monoclinic Sr₃P₂O₈(100) slab (P2₁/c, no. 14) | ML-r2SCAN meta-GGA | surface energy σ 0.7 J/m^2